# Approximate values from a learned model for materials that may not exist (not simulated directly)

[ML-r2SCAN+rVV10] Fm-3m SrSe(100) on F-43m AlAs(110) (remark: this method failed a lab check): work of separation = 0.4 J/m²